ML estimates for possibly hypothetical materials (not simulated directly):

| crystal | symmetry | case | theory | remark | result |
|---|---|---|---|---|---|
| Hf6SiBr8Cl4 | P-1 | - | ML-r²SCAN | - | shear modulus μ 13.2 GPa |
| SrAg12 | I4/mmm | - | ML-r²SCAN | - | bulk modulus B_0 83 GPa |
| Hf2Te5 | R-3m | - | ML-r2SCAN+rVV10 | - | estimated E_gap 0.00 eV |
| Rh4Ti | I4/m | (001)-oriented surface | ML-RPBE | - | oxygen adsorption energy calculated with the RPBE functional 0.00 eV |
| a-Ta48Sb12Se32S8 | - | - | ML-r2SCAN+rVV10 | a learned potential made the glass | elastic modulus 76 GPa |
| AgLi2NaS2 | Ibam | (011)-oriented surface, from the bulk band edges | ML-r²SCAN | - | IP 4.54 eV |
| amorphous 78ZrO2–18.9Ta2O5–3Al2O3 (mol%) | - | - | ML-r2SCAN+rVV10 | a learned potential made the glass | elastic modulus 125 GPa |
| P-43m Cu3TaTe4(110) on C2/m NbSb2(20-1) | - | - | ML-r2SCAN+rVV10 | this method failed a lab check | work of separation W_sep 0.75 J/m2 |
| β-AlxIn1−xGaO3 (x = 0.75)/β-Al1.25In0.5Ga0.25O3 heterostructure, (001) orientation, at the in-plane lattice constant of β-Ga2O3 | - | - | an ML model of a dielectric-dependent hybrid with spin–orbit coupling | this method failed a lab check | valence band offset (β-Al0.75In0.25GaO3 relative to β-Al1.25In0.5Ga0.25O3) 0.07 eV |
| KMgNb7O19 | R3c | - | ML-HSE | without LO-TO splitting | top zone-centre optical mode 977 cm^-1 |
| Bi(0001) on TiB(210) (FeB structure) | - | - | ML-r2SCAN+rVV10 | this method failed a lab check | work of separation W_sep 1.37 J/m2 |
| ReSn15Te16 | R3m | - | ML-HSE | - | estimated E_gap 0.05 eV |
| vanadium/gallium nitride (000-1) Schottky junction | - | - | ML-r²SCAN | - | interface energy per unit area -0.64 J/m2 |
| BeCa3OP2 | P-1 | - | ML-r²SCAN | - | ε_∞ 6.30 |
| amorphous 58.7Y2O3–24.8Al2O3–16.5SiO2 (mol%) | - | - | an ML model of a learned potential | - | density 4.41 g/cm3 |
| C14H19NO3 | P21 | - | ML-HSE | - | formation enthalpy -0.23 eV per atom |
| CaxPb1−xHfO3 (x = 0.5)/LaScxIn1−xO3 (x = 0.5) heterostructure, (001) orientation, at the in-plane lattice constant of BaSnO3 | - | - | an ML model of a dielectric-dependent hybrid with spin–orbit coupling | this method failed a lab check | valence band offset (Ca0.5Pb0.5HfO3 relative to LaSc0.5In0.5O3) 0.85 eV |
| Cs7Dy7S15Zn | Pmm2 | - | ML-r²SCAN | - | bulk modulus B_0 44.0 GPa |
| AgPd2Ti | P4/mmm | (001)-oriented surface | ML-r²SCAN | - | surface energy 1.26 J/m2 |
| W2SiGa | P4/nmm | - | ML-r²SCAN | - | shear modulus μ 112 GPa |
| monolayer MoS2 on Pt(110) | - | - | ML-r2SCAN+rVV10 | - | W_ad (unrelaxed) 1.75 J/m2 |
| Mg2MoO5 | I4/mmm | (001) surface, from the bulk band edges | ML-HSE | - | IP 8.42 eV |
| Mn2Sn5 | P4/mbm | neutral vacancy on the tin sublattice, under tin-rich conditions | ML-r²SCAN | - | formation enthalpy 0.71 eV |
| crystalline Cr3Zr/alumina stack | - | - | ML-r²SCAN | a learned potential made the glass | W_sep (unrelaxed) 3.63 J/m2 |
| PdS12Ti6 | C2/m | - | ML-r2SCANh | - | estimated E_gap 0.05 eV |
| K4ZnPdS4 | P-1 | - | ML-r²SCAN | - | m_e* 1.98 m_e |
| Ge6MgNb6 | P6/mmm | (10-10)-oriented surface | ML-r²SCAN | - | surface energy 1.68 J/m2 |
| amorphous 75.8TiO2–21.7Ga2O3–2.5Nb2O5 (mol%) | - | - | ML-r2SCAN+rVV10 | a learned potential made the glass | formation energy -2.88 eV per atom |
| largely disordered WOs/hafnium oxide stack | - | - | ML-r²SCAN | a learned potential made the glass; this method failed a lab check | WF_eff 4.23 eV |
| AlBe2N4Ta | Pmn21 | T = 300 K | ML-r²SCAN | - | κ_lat without phonon-isotope scattering 25.1 W/(m·K) |
| Rh3Te2/silicon(110) Schottky junction, with As segregation | - | - | ML-r2SCAN with HSE06 band edges | this method failed a lab check | Schottky barrier to the conduction band 0.48 eV |
| Au5PdRu3Sc4Si | R3m | - | ML-r²SCAN | - | estimated E_gap 0.00 eV |